Machine-learning estimates, not calculations

I4/mcm Hf2Si(211) on Fm-3m BaSe(100)
functional: surrogate r2SCAN+rVV10
remark: this method failed a lab check: work of separation
separation work: 1.04 J m⁻²